Output of a DFT surrogate for real and hypothetical materials (not calculations)

ML-HSE06+SOC predicts that the ZnCdSe (6.25% Zn)/CdMgSe (81.25% Cd) heterojunction, pseudomorphic on InP(001) (remark: this method failed a lab check) has a conduction band step from Zn0.0625Cd0.9375Se to Cd0.8125Mg0.1875Se of 0.19 eV.
ML-HSE06+SOC predicts that the Si/SiGe (12.5% Ge) heterojunction, pseudomorphic on Ge(110) (remark: this method failed a lab check) has a conduction band step from Si to Si0.875Ge0.125 of 0.07 eV.
ML-HSE06+SOC predicts that the SiGe (75% Ge)/GeSn (3.125% Sn) heterojunction, pseudomorphic on Si0.15625Ge0.84375(001) (remark: this method failed a lab check) has a conduction band step from Si0.25Ge0.75 to Ge0.96875Sn0.03125 of 0.01 eV.
ML-HSE06+SOC gives the Al0.125Ga0.875As0.8125P0.1875/In0.0625Al0.5625Ga0.375As0.75P0.25 heterojunction, pseudomorphic on GaAs(001) (remark: this method failed a lab check) a conduction band step from Al0.125Ga0.875As0.8125P0.1875 to In0.0625Al0.5625Ga0.375As0.75P0.25 of 0.06 eV.
ML-HSE06+SOC predicts that the In0.625Al0.375As0.6875P0.3125/Al0.25Ga0.75As0.8125P0.1875 heterojunction, pseudomorphic on GaAs(001) (remark: this method failed a lab check) has a conduction band step from In0.625Al0.375As0.6875P0.3125 to Al0.25Ga0.75As0.8125P0.1875 of 0.21 eV.
ML-HSE06+SOC gives the In0.125Ga0.875As0.9375P0.0625/SiGe (71.875% Ge) heterojunction, pseudomorphic on Ge(001) (remark: this method failed a lab check) a conduction band step from In0.125Ga0.875As0.9375P0.0625 to Si0.28125Ge0.71875 of 0.05 eV.
ML-HSE06+SOC gives the AlN/AlGaAs (93.75% Al) heterojunction, pseudomorphic on AlN(0001) (remark: this method failed a lab check) a conduction band step from AlN to Al0.9375Ga0.0625As of -0.98 eV.
ML-HSE06+SOC predicts that the In0.875Al0.125As0.8125Sb0.1875/In0.4375Al0.5625As0.1875Sb0.8125 heterojunction, pseudomorphic on InAs(001) (remark: this method failed a lab check) has a conduction band step from In0.875Al0.125As0.8125Sb0.1875 to In0.4375Al0.5625As0.1875Sb0.8125 of 1.03 eV.
ML-HSE06+SOC gives the InGaP (56.25% In)/Al0.4375Ga0.5625As0.5P0.5 heterojunction, pseudomorphic on Ge(110) (remark: this method failed a lab check) a conduction band step from In0.5625Ga0.4375P to Al0.4375Ga0.5625As0.5P0.5 of 0.14 eV.
ML-HSE06+SOC predicts that the In0.125Al0.6875Ga0.1875P/InAlAs (12.5% In) heterojunction, pseudomorphic on GaAs(001) (remark: this method failed a lab check) has a conduction band step from In0.125Al0.6875Ga0.1875P to In0.125Al0.875As of 0.27 eV.
ML-HSE06+SOC gives the GaAs/In0.4375Ga0.5625As0.9375P0.0625 heterojunction, pseudomorphic on InSb(110) (remark: this method failed a lab check) a conduction band step from GaAs to In0.4375Ga0.5625As0.9375P0.0625 of 0.06 eV.
ML-HSE06+SOC gives the In0.1875Al0.125Ga0.6875P/AlAs heterojunction, pseudomorphic on Al0.5Ga0.5As(001) (remark: this method failed a lab check) a conduction band step from In0.1875Al0.125Ga0.6875P to AlAs of -0.04 eV.